Fe (110) on an IrO₂ (110) substrate was studied in ML-r2SCAN+rVV10 (remark: this method failed a lab check), where its ideal work of separation (W_sep) equals 3.59 J m-2.
Te₀.₆₄Se₀.₂Ga₀.₁₆ glass was studied in an ML model of a learned potential, where its density (d) equals 5.35 g/cm³.
Within ML-HSE06, a Sn-for-As substitution (Sn(As)) in cubic BAs (F-43m) (remark: further charges may be stable) is found to have an ε(1-/0) − Ev of 0.26 eV.
Within ML-HSE06, a F-for-O substitution (F(O)) in tetragonal Sr₂RhTaO₆ (I4/m) (remark: further charges may be stable) is found to have an ε(0/1+) − Ev of 2.23 eV.
Within an ML model of the study of a defect (r2SCAN, against HSE06's band edges), interstitial N in Sr2ZrO4 (I4/mmm) (remark: further charges may be stable) is found to have a formation energy of the defect with the Fermi level at mid-gap, under growth conditions that favour it of 3.99 eV.
Within ML-r²SCAN, tetragonal CuCa₂GaSe₄ (I-4) (remark: without LO-TO splitting) is found to have a maximum zone-center phonon frequency (no LO-TO splitting) of 257 cm-1.
Within ML-r2SCAN+rVV10, CuPd (110) on an Al-ended Ti₃AlC₂ (0001) substrate (remark: this method failed a lab check) is found to have an ideal work of separation (W_sep) of 3.88 J m-2.
tetragonal Sc₄P₂SeTe (I-4m2) was studied in ML-r²SCAN, where its shear elastic modulus equals 58 GPa.
Within an ML model of a dielectric-dependent hybrid with spin–orbit coupling, PbTiO3/AgTaO3 on LSAT(001) (remark: this method failed a lab check) is found to have a barrier height for holes going from PbTiO₃ to AgTaO₃ of 0.54 eV.
monolayer PdS2 on VN(100) was studied in ML-r2SCAN+rVV10 with HSE06 band edges (remark: this method failed a lab check), where its barrier height ΦBn equals 0.43 eV.
Rb2NbI6 (C2/m) was studied in ML-r2SCAN+rVV10, where its shear elastic modulus equals 5.7 GPa.
Within ML-r2SCAN+rVV10 with HSE06 band edges, W (110) on a Li₂O (110) substrate is found to have a barrier height ΦBn of 2.87 eV.
monolayer arsenene on Mo(111) was studied in ML-r2SCAN+rVV10, where its ideal work of separation (unrelaxed) equals 4.41 J m-2.
Within ML-r²SCAN, Na and Tb on each other's sites in Na7Tb7MgPa2O20 (R3) (charge: 0) is found to have a formation energy of a pair of neighbouring anti-site defects of 0.52 eV.
A dilute As dopant in face-centered cubic Rh was studied in ML-r²SCAN, where its solution energy E_sol (elemental solute reference) equals -0.21 eV.
A S-for-N substitution (S(N)) in cubic YN (Fm-3m) (in the growth that favours it most) was studied in ML-r2SCAN with HSE06 band edges (remark: further charges may be stable), where its formation energy for EF in the middle of the band gap equals -0.15 eV.